Values estimated by a neural network

## EuAuAs(10-12) (P6_3/mmc)
ML-r2SCAN meta-GGA results
surface formation energy: 0.7 J/m2